monoclinic Rb₂Mg₇V₁₁P₇O₄₄ [Pc, monoclinic] was studied in ML-r2SCAN+U, where its separation of the two highest valence bands in the VBM spin channel equals 0.01 eV.
Within ML-r2SCAN+rVV10, monoclinic KAuPuBr₆ [C2, monoclinic] is found to have a separation of the two highest valence bands in the VBM spin channel of 0.09 eV.
rhombohedral GdGeTe₃ [R3̄, rhombohedral] was studied in ML-r2SCAN+rVV10, where its separation of the two highest valence bands in the VBM spin channel equals 0.03 eV.
monoclinic Sr₃Ca₃Ag₇Ru₂F₃₃ [P2₁/c, monoclinic] was studied in ML-DFT-r2SCAN, where its separation of the two highest valence bands in the VBM spin channel equals 0.00 eV.
monoclinic MgFe₂Rh₃O₈ [Cm, monoclinic] was studied in ML-r2SCAN+U, where its separation of the two highest valence bands in the VBM spin channel equals 0.11 eV.
Within ML-r2SCAN+U, monoclinic LiZn₃Co₃Ag₂F₁₈ [Pm, monoclinic] is found to have a separation of the two highest valence bands in the VBM spin channel of 0.02 eV.
monoclinic C₁₈H₁₂CuN₂O₂ [P2₁/c, monoclinic] was studied in ML-r2SCAN+rVV10, where its separation of the two highest valence bands in the VBM spin channel equals 0.00 eV.
cubic LiGdRhBi [F4̄3m, cubic] was studied in ML-DFT-r2SCAN, where its separation of the two highest valence bands in the VBM spin channel equals 0.04 eV.